Estimates, from a fitted model

# ML-estimated volume per atom [Å³]; ML-estimated highest phonon frequency [cm⁻¹]; ML-estimated room-temperature thermal conductivity [W/(m K)]; ML-estimated enthalpy of formation [eV/atom]; ML-estimated rigidity modulus [GPa]
Al4GeP4S12: 22.6, 603, 2.0, -0.75, 15.5
Ba2Na5P3: 26.6, 218, 1.8, -0.77, 21.2
RbNaSiF6: 14.76, 784, 1.4, -3.39, 12.8
MnTi2B2: 10.65, 701, 45, -0.78, 167
WGe3: 16.01, 263, 14, 0.00, 110
V2Cd3O8: 12.93, 878, 2.7, -1.99, 35.6
AuKO: 21.7, 549, 1.5, -0.93, 13.9
K2N4PtS4: 21.3, 1303, 1.8, -0.11, 9.0
AgSmS2: 22.3, 279, 0.9, -1.53, 26.6
HfZrCuO5: 11.40, 774, 3.1, -3.02, 73
TlNb2PS10: 24.2, 641, 1.2, -0.66, 12.5
Rb12Ba18FeS12: 48.0, 197, 0.8, -1.27, 5.1
KSrCrF6: 15.05, 558, 1.7, -3.45, 23.0
Li2FeGeO4: 10.95, 803, 4.1, -2.07, 41.0
Bi4Ru3O12: 12.64, 655, 3.0, -1.25, 64
Ni0.05ZrSe0.1Te2.9 (P21/m): 28.6, 229, 5.8, -0.85, 19.8